CaSi2SnO6 (Amm2) was studied in ML-G0W0 with spin-orbit coupling, where its predicted band gap equals 5.56 eV.
NH4GaGeO4 (Pna21) was studied in ML-G0W0 with spin-orbit coupling, where its predicted band gap equals 6.74 eV.